ML estimates for known or invented materials (not simulated directly)

Calculations on the Mg-Zr-Ag compound Mg2ZrAg [#123] with ML-DFT (r2SCAN) yield a least unscreened plasma energy over polarisations of 3.8 eV. With ML-DFT (r2SCAN), we obtain for FeGe2 (iron germanide) [#181] a least unscreened plasma energy over polarisations of 1.4 eV. With ML-DFT (r2SCAN), we obtain for the Ca-Pt-Al compound CaPt5Al7 [#174] a least unscreened plasma energy over polarisations of 2.7 eV. With ML-r²SCAN+rVV10, we obtain for SnSb [Fmmm] a least unscreened plasma energy over polarisations of 4.8 eV. Calculations on the Ca-K-In compound Ca3K8In [#127] with ML-DFT (r2SCAN) yield a least unscreened plasma energy over polarisations of 2.5 eV. With ML-DFT (r2SCAN), we obtain for Cr3Ga2Cl3O2 [#10] a least unscreened plasma energy over polarisations of 0.1 eV. Calculations on TiSiCrRh [#99] with ML-DFT (r2SCAN) yield a least unscreened plasma energy over polarisations of 2.2 eV. Calculations on Sr2Zn4Ge3In [#115] with ML-DFT (r2SCAN) yield a least unscreened plasma energy over polarisations of 1.6 eV. With ML-DFT (r2SCAN), we obtain for Au2GeP3 [P2/c] a least unscreened plasma energy over polarisations of 2.8 eV. With ML-DFT (r2SCAN), we obtain for ScIr4Zn8 [I4/mmm] a least unscreened plasma energy over polarisations of 4.3 eV. With ML-DFT (r2SCAN), we obtain for Ca2NiSnC [P4/mmm] a least unscreened plasma energy over polarisations of 3.1 eV. With ML-DFT (r2SCAN), we obtain for the Sr-Pd-Ga compound SrPdGa6 [#123] a least unscreened plasma energy over polarisations of 4.1 eV. With ML-DFT (r2SCAN), we obtain for NbZn8Cu2 [C2/m] a least unscreened plasma energy over polarisations of 3.5 eV. Calculations on Si4Co3 [#148] with ML-DFT (r2SCAN) yield a least unscreened plasma energy over polarisations of 2.2 eV. With ML-DFT (r2SCAN), we obtain for Ba6Ni3MoAs8 (barium nickel molybdenum arsenide) [#189] a least unscreened plasma energy over polarisations of 0.5 eV. Calculations on SrGe3Ga [#74] with ML-DFT (r2SCAN) yield a least unscreened plasma energy over polarisations of 2.3 eV. Calculations on NbTiGe [P-62m] with ML-DFT (r2SCAN) yield a least unscreened plasma energy over polarisations of 1.9 eV. Calculations on ZrVSi (zirconium vanadium silicide) [#62] with ML-DFT (r2SCAN) yield a least unscreened plasma energy over polarisations of 2.3 eV. Calculations on MgCu6In8 [R-3] with ML-DFT (r2SCAN) yield a least unscreened plasma energy over polarisations of 5.2 eV. Calculations on the Tl-Ga-Bi compound Tl3GaBi2 [#26] with ML-r²SCAN+rVV10 yield a least unscreened plasma energy over polarisations of 3.0 eV. With ML-DFT (r2SCAN), we obtain for Sr2YB18 (strontium yttrium boride) [#123] a least unscreened plasma energy over polarisations of 2.4 eV. Calculations on the Ta-Cr compound Ta5Cr7 [#12] with ML-DFT (r2SCAN) yield a least unscreened plasma energy over polarisations of 3.7 eV. Calculations on the Mg-Cu-Be compound Mg6Cu6Be [#166] with ML-DFT (r2SCAN) yield a least unscreened plasma energy over polarisations of 6.3 eV. Calculations on the Ca-Cu-Zn-Sn compound Ca4Cu2ZnSn5 [#6] with ML-DFT (r2SCAN) yield a least unscreened plasma energy over polarisations of 2.1 eV. With ML-DFT (r2SCAN), we obtain for ZrPd5Si2 (zirconium palladium silicide) [#118] a least unscreened plasma energy over polarisations of 2.6 eV. With ML-r²SCAN+rVV10, we obtain for AmOBr [#129] a least unscreened plasma energy over polarisations of 0.3 eV. With ML-DFT (r2SCAN), we obtain for Ni6ZnAl5 [Cmmm] a least unscreened plasma energy over polarisations of 6.6 eV. With ML-DFT (r2SCAN), we obtain for FeMnAlN [P-3m1] a least unscreened plasma energy over polarisations of 1.4 eV. With ML-DFT (r2SCAN), we obtain for La2Mg3Pd2 [C2/m] a least unscreened plasma energy over polarisations of 2.8 eV. With ML-DFT (r2SCAN), we obtain for Sr2Mg3Ga [R-3m] a least unscreened plasma energy over polarisations of 4.1 eV. With ML-DFT (r2SCAN), we obtain for the Sc-Ti-W compound Sc5Ti4W5 [#189] a least unscreened plasma energy over polarisations of 1.9 eV. With ML-DFT (r2SCAN), we obtain for Y3Ni4Ge2 (yttrium nickel germanide) [#12] a least unscreened plasma energy over polarisations of 2.1 eV.